At the ML-r²SCAN+rVV10 level, As1 Ga2 S1 in No. 166 shows an estimated E_gap with SO coupling of 0.00 eV.